Estimates for ideal, clean interfaces

When cubic GaAs (110) with a cubic LiTl (100) overlayer is calculated with ML-r2SCAN+rVV10 (remark: this method failed a lab check: work of separation), the interface separation energy is 1.2 J/m².
When hexagonal Hf5Al3N (10-10) with a trigonal NiTe2 (0001) overlayer is calculated with ML-r2SCAN+rVV10, the interface separation energy is 1.79 J/m².
We ran ML-r2SCAN+rVV10 on a film of Zr (0001) on graphite-structured C (0001) (remark: this method failed its lab check) and found that its work of interfacial separation per unit area is 1.19 J/m².
When cubic RhSi (111) with a cubic Pd3Sn (111) overlayer is calculated with ML-r2SCAN+rVV10, the interface separation energy is 3.03 J/m².